Estimates for ideal, clean interfaces

We ran ML-estimated r2SCAN+rVV10 on trigonal Ni2In3(10-10) on top of hexagonal Hf(10-10) and found that its work of separation is 3.46 J/m2.
When tetragonal Zr2Ni(110) on top of cubic PrB6(111) is calculated with ML-estimated r2SCAN+rVV10, the work of separation is 3.23 J/m2.